Properties predicted by machine learning (not first-principles results):

Within ML-r²SCAN+U, TaBi2SbTe4O4 (P1) is found to have a compression modulus of 31.9 GPa.
Within ML-r²SCAN+rVV10, glassy (ZrO₂)₀.₉₀₁(Na₂O)₀.₀₉₉ (remark: a learned potential made the glass) is found to have a mass density ρm of 5.11 g/cm^3.
Within ML-r²SCAN+rVV10, amorphous Si87Ca13 oxynitride with 42% N (remark: a learned potential made the glass) is found to have a mass density ρm of 2.72 g/cm^3.
Within ML-r²SCAN+rVV10, amorphous Zn53Al26Ti21 oxide (remark: a learned potential made the glass) is found to have a formation energy per atom of -2.49 eV/atom.
Within ML-DFT (r2SCAN), MgAg₂Pd₄Au₂ (C2) is found to have a compression modulus of 141 GPa.
Cu₂CrIn (Fm-3m) was studied in ML-DFT-PBEsol, where its bulk resistivity at room temperature equals 15.1 μΩ cm.
Within ML-r²SCAN+rVV10, NaCuSnS₃ (P2₁/m) is found to have an electron band mass of 0.54 m0.
Within ML-r²SCAN with HSE06 band edges, a TaNi₂Ga/diamond(111) Schottky junction (remark: this method failed a lab check) is found to have a Schottky barrier to the conduction band of 4.19 eV.
Within ML-DFT (r2SCAN), BaSrAl₄O₈ (Imm2) is found to have a static εr of 9.7.
a film of Re(0001) on BP(110) (zinc blende structure) was studied in ML-r²SCAN+rVV10 with HSE06 band edges, where its Schottky barrier to the conduction band equals 1.31 eV.
Within an ML model of a dielectric-dependent hybrid + spin-orbit coupling, β-In₀.₂₅Al₀.₇₅GaO₃/β-AlGaO₃, coherently strained to (001)-oriented β-Al₁.₂₅Ga₀.₇₅O₃ (remark: this method failed a lab check) is found to have a CBO (β-AlGaO₃ − β-Al₀.₇₅In₀.₂₅GaO₃) of 0.61 eV.
Within ML-DD-RSH-CAM, V_{Se} in ordered CdSe₀.₈S₀.₂ (Cmme) (remark: further charges may be stable) is found to have an ε(0/−) − Ev of 2.13 eV.